Predictions of a model fitted to DFT for materials that may not exist (not calculations)

YZrCu in C2/m, V_Y×, Y-rich regime / ML-r2SCAN / E_form 2.6 eV
AuSn₂Se₄ in R3̄m, V_Se×, Se-rich regime / ML-r2SCAN / E_form 1.0 eV
CaHgPo₂ in R3̄m, V_Po×, Po-rich regime / ML-r2SCAN / E_form 0.8 eV
YMg₄Zr₃GePt in P6̄2m, V_Pt×, Pt-rich regime / ML-r2SCAN / E_form 4.1 eV
Ba₃Ge₃O₆(BO₃)₂ in P6̄2m, V_O×, O-rich regime / ML-r2SCAN / E_form 3.3 eV
Tc₂CP in P6₃/mmc, V_P×, P-rich regime / ML-r2SCAN / E_form 2.1 eV
Ti₅CrF₆ in C2/m, V_F×, F-rich regime / ML-r2SCAN / E_form 5.3 eV
BaGa2Au3 in Cmcm, neutral Ga vacancy, Ga-rich / ML-r2SCAN / E_form 1.0 eV
ThMgAs₂Se₆ in C2/m, V_As×, As-rich regime / ML-r²SCAN+rVV10 / E_form 2.0 eV
BaB₂S₃O₁₃ in Pnma, V_Ba×, Ba-rich regime / ML-r2SCAN / E_form 13.2 eV
CuInTe2 in I-42d, neutral Cu vacancy, Cu-rich / ML-r²SCAN+rVV10 / E_form 0.1 eV
BaAg₂Sn₂ in I4/mmm, V_Ba×, Ba-rich regime / ML-r2SCAN / E_form 3.9 eV
YBiO₃ in Pnma, V_Bi×, Bi-rich regime / ML-r2SCAN / E_form 5.2 eV
SrScPt in P4/nmm, neutral Sr vacancy, Sr-rich / ML-r2SCAN / E_form 1.7 eV
Ca₂Na₂Si in Fdd2, V_Ca×, Ca-rich regime / ML-r2SCAN / E_form 1.2 eV
TlDyTe₄ in P4/nbm, V_Dy×, Dy-rich regime / ML-r²SCAN+rVV10 / E_form 5.2 eV